# Predictions of a model fitted to DFT for materials that may not exist (not calculations)

Crystal, Symmetry, Theory, Electron band mass [m_0]
Cs₂BaCoCl₆, "Fm-3m, cubic", ML-r2SCAN+U+rVV10, 23
Cs2U3O8(BrO3)4, P-1, ML-r2SCAN, 48